Estimated by a model fitted to DFT

Within ML-predicted HSE06, Cd in interstitial configuration carrying total charge +2 in monoclinic HfO2 is found to have a hopping barrier for long-range diffusion of 2.54 eV. Within surrogate HSE06, the complex formed by a vanadium interstitial defect and a K interstitial defect in 4H-silicon carbide in #186 (remark: shallow levels aren't counted) is found to have a (3+/2+) thermodynamic transition level above the valence band edge of 0.88 eV.